Estimates for ideal, clean interfaces

With estimated r2SCAN+rVV10, we obtain for P63/mmc TaS2(0001) on Fm-3m NaBr(100) (remark: this method failed a lab check: work of separation) a work of separation W_sep of 0.26 J m⁻².
With estimated r2SCAN+rVV10, we obtain for Fm-3m VN(100) on P-3m1 CaZn2As2(0001) (remark: this method failed a lab check: work of separation) a work of separation W_sep of 1.07 J m⁻².
Calculations on a fcc Pt(100)/tetragonal TaAs(103) junction with estimated r2SCAN+rVV10 yield a work of separation W_sep of 3.63 J m⁻².
With estimated r2SCAN+rVV10, we obtain for a rhombohedral CuAlO2(11-20)/hexagonal WSe2(0001) junction a work of separation W_sep of 0.44 J m⁻².
Calculations on Fd-3m SrPd2(100) on P63/mmc Be(0001) with estimated r2SCAN+rVV10 yield a work of separation W_sep of 2.88 J m⁻².
With estimated r2SCAN+rVV10, we obtain for a cubic YZn(110)/half-Heusler YNiSb(110) junction (remark: this method failed a lab check: work of separation) a work of separation W_sep of 2.23 J m⁻².
With estimated r2SCAN+rVV10, we obtain for an A15 Nb3Te(100)/tetragonal NbP(001) junction a work of separation W_sep of 4.15 J m⁻².
With estimated r2SCAN+rVV10, we obtain for P63/m Nb3Se4(10-10) on P-3m1 Co2AlSi2(0001) a work of separation W_sep of 1.6 J m⁻².
With estimated r2SCAN+rVV10, we obtain for a tetragonal AlInAs2(100) [zincblende (110)]/trigonal La2O2Se(01-11) junction a work of separation W_sep of 0.91 J m⁻².
With estimated r2SCAN+rVV10, we obtain for P-3m1 Ag2F(10-10) on Fm-3m Rh2P(110) a work of separation W_sep of 1.73 J m⁻².
With estimated r2SCAN+rVV10, we obtain for an orthorhombic Sr2Nb2O7(010)/orthorhombic Sc2Te3(001) junction a work of separation W_sep of 0.7 J m⁻².
Calculations on P63/mmc RhTe(10-10) on P-3m1 CaMg2Sb2(0001) with estimated r2SCAN+rVV10 (remark: this method failed a lab check: work of separation) yield a work of separation W_sep of 0.58 J m⁻².
With estimated r2SCAN+rVV10, we obtain for a cubic YPt3(100)/cubic ZrRh3(100) junction a work of separation W_sep of 5.75 J m⁻².
Calculations on a fcc Pb(111)/orthorhombic Zn2SnO4(010) [spinel (110)] junction with estimated r2SCAN+rVV10 (remark: this method failed a lab check: work of separation) yield a work of separation W_sep of 1.5 J m⁻².
Calculations on a cubic AuZn(111)/trigonal AgScSe2(10-10) junction with estimated r2SCAN+rVV10 (remark: this method failed a lab check: work of separation) yield a work of separation W_sep of 1.13 J m⁻².
With estimated r2SCAN+rVV10, we obtain for a cubic TiPtGe(100)/tetragonal SnO(001) junction a work of separation W_sep of 1.16 J m⁻².
Calculations on NiAl(110) on YSi(111) (CrB structure) with estimated r2SCAN+rVV10 (remark: this method has passed no lab check, and failed one on pairs that react) yield a work of separation W_sep of 2.25 J m⁻².
Calculations on a fcc Cu(100)/cubic CuCl(100) junction with estimated r2SCAN+rVV10 (remark: this method failed a lab check: work of separation) yield a work of separation W_sep of 1.28 J m⁻².
With estimated r2SCAN+rVV10, we obtain for an antiperovskite Ti3InN(111)/hexagonal Na3As(10-10) junction (remark: this method failed a lab check: work of separation) a work of separation W_sep of 1.05 J m⁻².
With estimated r2SCAN+rVV10, we obtain for a cubic Pd3Sn(111)/α2-Ti3Al(0001) junction a work of separation W_sep of 4.32 J m⁻².
With estimated r2SCAN+rVV10, we obtain for a trigonal Ta2C(01-11)/orthorhombic FeAl6(001) junction a work of separation W_sep of 3.12 J m⁻².
Calculations on the RuSi(110)/Pb(111) interface with estimated r2SCAN+rVV10 (remark: this method has passed no lab check, and failed one on pairs that react) yield a work of separation W_sep of 1.52 J m⁻².
With estimated r2SCAN+rVV10, we obtain for a WC-type ZrTe(10-11)/orthorhombic Pd3Te2(021) junction a work of separation W_sep of 2.38 J m⁻².
Calculations on a hexagonal Zn(0001)/monoclinic ScNbO4(010) junction with estimated r2SCAN+rVV10 (remark: this method failed a lab check: work of separation) yield a work of separation W_sep of 0.57 J m⁻².